Estimates for ideal, clean interfaces

[ML-r²SCAN+rVV10] orthorhombic NiGe (101) on a TaN (11-20) [P-6m2] substrate: interfacial work of separation = 3.21 J/m2
[ML-r²SCAN+rVV10] cubic La2O3 (110) on a tetragonal AlInP2 (100) [zincblende (110)] substrate: interfacial work of separation = 1.99 J/m2
[ML-r²SCAN+rVV10] body-centered tetragonal In (110) on an AuCu3-type TmIn3 (111) substrate: interfacial work of separation = 1.27 J/m2
[ML-r²SCAN+rVV10] Pnma NiSi(001) on Pm-3m VTc(110): interfacial work of separation = 4.22 J/m2
[ML-r²SCAN+rVV10] cubic Mo3Ge (110) on a tetragonal BaTe2 (112) substrate (remark: this method failed a lab check: work of separation): interfacial work of separation = 2.5 J/m2
[ML-r²SCAN+rVV10] orthorhombic YSi (111) on a hexagonal WC (10-11) substrate: interfacial work of separation = 2.97 J/m2
[ML-r²SCAN+rVV10] fcc Pt (110) on a tetragonal Zr2Si (101) substrate: interfacial work of separation = 5.74 J/m2
[ML-r²SCAN+rVV10] orthorhombic ScAlN2 (010) [wurtzite (10-10)] on a HfO2 (001) [Pbca] substrate: interfacial work of separation = 2.35 J/m2
[ML-r²SCAN+rVV10] hexagonal Nb5N6 (0001) on a rhombohedral Sr3P2O8 (0001) substrate (remark: this method failed a lab check: work of separation): interfacial work of separation = 2.35 J/m2
[ML-r²SCAN+rVV10] orthorhombic TiSi (110) on an orthorhombic Ca2Ge (001) substrate (remark: this method failed a lab check: work of separation): interfacial work of separation = 1.86 J/m2
[ML-r²SCAN+rVV10] Cmmm Nb5B6(010) on P6222 CrSi2(10-10) (remark: this method failed a lab check: work of separation): interfacial work of separation = 4.66 J/m2
[ML-r²SCAN+rVV10] hexagonal MnSb (10-10) on a monoclinic Ta2O5 (110) substrate (remark: this method failed a lab check: work of separation): interfacial work of separation = 0.52 J/m2
[ML-r²SCAN+rVV10] half-Heusler LiAlSi (100) on an orthorhombic KAuO2 (010) substrate: interfacial work of separation = 1.38 J/m2
[ML-r²SCAN+rVV10] cubic TaC (100) on a cubic MgAu (111) substrate: interfacial work of separation = 1.57 J/m2
[ML-r²SCAN+rVV10] tetragonal NbP (001) on a cubic CsF (100) substrate (remark: this method failed a lab check: work of separation): interfacial work of separation = 0.64 J/m2
[ML-r²SCAN+rVV10] Fd-3m LaRh2(110) on Fm-3m PbTe(110) (remark: this method failed a lab check: work of separation): interfacial work of separation = 1.87 J/m2
[ML-r²SCAN+rVV10] Pnma Co2Si(001) on Fd-3m C(110) (remark: this method failed a lab check: work of separation): interfacial work of separation = 4.59 J/m2
[ML-r²SCAN+rVV10] tetragonal Zr2Ni (101) on a cubic TaC (100) substrate: interfacial work of separation = 3.25 J/m2
[ML-r²SCAN+rVV10] tetragonal NbPd3 (112) on a hexagonal Co (0001) substrate: interfacial work of separation = 3.98 J/m2
[ML-r²SCAN+rVV10] Pbcn Rh2S3(100) on C2/m Ga2O3(100): interfacial work of separation = 0.53 J/m2
[ML-r²SCAN+rVV10] Fm-3m CoSi2(110) on Pnma CaTiO3(010) (remark: this method failed a lab check: work of separation): interfacial work of separation = 1.3 J/m2
[ML-r²SCAN+rVV10] tetragonal CdZnTe2 (112) [zincblende (110)] on a rhombohedral MgTiO3 (01-12) substrate: interfacial work of separation = 0.33 J/m2
[ML-r²SCAN+rVV10] cubic LaP (100) on a zinc-blende ZnTe (100) substrate: interfacial work of separation = 1.04 J/m2
[ML-r²SCAN+rVV10] Pm-3n V3Sn(100) on I4/mcm Ta2Si(101): interfacial work of separation = 4.53 J/m2
[ML-r²SCAN+rVV10] monoclinic ScAl3N4 (010) [wurtzite (11-20)] on a cubic CoAl2O4 (111) substrate: interfacial work of separation = 2.63 J/m2
[ML-r²SCAN+rVV10] cubic TiC (100) on an orthorhombic AlGaN2 (010) [wurtzite (10-10)] substrate (remark: this method failed a lab check: work of separation): interfacial work of separation = 1.51 J/m2
[ML-r²SCAN+rVV10] Fm-3m CeO2(110) on Pnma BaCO3(001): interfacial work of separation = 1.07 J/m2
[ML-r²SCAN+rVV10] hexagonal MnTe (10-10) on a chalcopyrite AgGaTe2 (110) substrate: interfacial work of separation = 0.36 J/m2
[ML-r²SCAN+rVV10] CaCu5-type ThIr5 (11-21) on a tetragonal Mo5Si3 (110) substrate: interfacial work of separation = 4.72 J/m2
[ML-r²SCAN+rVV10] hcp Tl (10-10) on a cubic GaAs (100) substrate (remark: this method failed a lab check: work of separation): interfacial work of separation = 0.81 J/m2
[ML-r²SCAN+rVV10] TiSi2 (010) [Fddd] on an orthorhombic SiSe2 (010) substrate (remark: this method failed a lab check: work of separation): interfacial work of separation = 0.73 J/m2
[ML-r²SCAN+rVV10] CrB-type TaB (111) on an orthorhombic BeSiN2 (100) substrate (remark: this method failed a lab check: work of separation): interfacial work of separation = 2.63 J/m2